amorphous Tm0.6Si0.4O1.24N0.31–4H-SiC interface; ML-r2SCAN with hybrid band edges (remark: a learned potential made the glass; this method failed a lab check; 4f levels left out); electron barrier 1.10 eV
amorphous Nb0.9Si0.1O2.45 on GaP; ML-r2SCAN with hybrid band edges (remark: a learned potential made the glass; this method failed a lab check); electron barrier 0.11 eV
amorphous Si0.7Al0.3O1.85–4H-SiC interface; ML-r2SCAN with hybrid band edges (remark: a learned potential made the glass; this method failed a lab check); electron barrier 2.37 eV
amorphous Si0.8Sc0.2O1.9–1L WSe2 interface; ML-r2SCAN with hybrid band edges (remark: a learned potential made the glass; this method failed a lab check); electron barrier 2.11 eV
amorphous Ca0.6Al0.4O1.2–4H-SiC interface; ML-r2SCAN with hybrid band edges (remark: a learned potential made the glass; this method failed a lab check); electron barrier 0.26 eV
amorphous Al0.6Ti0.4O1.7 on monolayer WS2; ML-r2SCAN with hybrid band edges (remark: a learned potential made the glass; this method failed a lab check); electron barrier 0.77 eV
amorphous Si0.7Sm0.3O1.59N0.18–GaN interface; ML-r2SCAN with hybrid band edges (remark: a learned potential made the glass; this method failed a lab check; 4f levels left out); electron barrier 3.02 eV
amorphous Ti0.8Si0.2O1.71N0.19 on Si3Ge; ML-r2SCAN with hybrid band edges (remark: a learned potential made the glass; this method failed a lab check); electron barrier 0.45 eV
amorphous Tm0.8Tb0.2O1.5–4H-SiC interface; ML-r2SCAN with hybrid band edges (remark: a learned potential made the glass; this method failed a lab check; 4f levels left out); electron barrier -0.08 eV
amorphous La0.9Ga0.1O1.5 on Si; ML-r2SCAN with hybrid band edges (remark: a learned potential made the glass; this method failed a lab check); electron barrier 1.81 eV
amorphous Mg0.9Sm0.1O1.05–AlGaAs2 interface; ML-r2SCAN with hybrid band edges (remark: a learned potential made the glass; this method failed a lab check; 4f levels left out); electron barrier 0.87 eV
amorphous Ta0.8Si0.2O2.06N0.23 on Si; ML-r2SCAN with hybrid band edges (remark: a learned potential made the glass; this method failed a lab check); electron barrier 0.58 eV
amorphous Ta0.8Hf0.2O2.4–1L WSe2 interface; ML-r2SCAN with hybrid band edges (remark: a learned potential made the glass; this method failed a lab check); electron barrier 0.42 eV
amorphous B0.7Sn0.3O1.65 on GaN; ML-r2SCAN with hybrid band edges (remark: a learned potential made the glass; this method failed a lab check); electron barrier 1.21 eV
amorphous Ti0.8Zr0.2O2–Si interface; ML-r2SCAN with hybrid band edges (remark: a learned potential made the glass; this method failed a lab check); electron barrier 0.18 eV
amorphous Zr0.6Ti0.4O2–1L WSe2 interface; ML-r2SCAN with hybrid band edges (remark: a learned potential made the glass; this method failed a lab check); electron barrier 0.35 eV
amorphous Ta0.9Nb0.1O2.5 on InAlAs2; ML-r2SCAN with hybrid band edges (remark: a learned potential made the glass; this method failed a lab check); electron barrier 0.80 eV
amorphous Y0.7Er0.3O1.5–1L WS2 interface; ML-r2SCAN with hybrid band edges (remark: a learned potential made the glass; this method failed a lab check; 4f levels left out); electron barrier 3.08 eV
amorphous Ta0.6Er0.4O2.1–Si interface; ML-r2SCAN with hybrid band edges (remark: a learned potential made the glass; this method failed a lab check; 4f levels left out); electron barrier 1.00 eV
amorphous Ho0.8Zr0.2O1.37N0.15 on monolayer MoSe2; ML-r2SCAN with hybrid band edges (remark: a learned potential made the glass; this method failed a lab check; 4f levels left out); electron barrier 2.76 eV
amorphous Sc0.8Mg0.2O1.4–GaN interface; ML-r2SCAN with hybrid band edges (remark: a learned potential made the glass; this method failed a lab check); electron barrier 1.70 eV
amorphous Ga0.5Mg0.5O1.45N0.36–4H-SiC interface; ML-r2SCAN with hybrid band edges (remark: a learned potential made the glass; this method failed a lab check); electron barrier -0.54 eV
amorphous Al2Hf2O7–GaAs interface; ML-r2SCAN with hybrid band edges (remark: a learned potential made the glass; this method failed a lab check); electron barrier 2.30 eV
amorphous Y0.9Si0.1O1.33N0.15–1L MoS2 interface; ML-r2SCAN with hybrid band edges (remark: a learned potential made the glass; this method failed a lab check); electron barrier 3.21 eV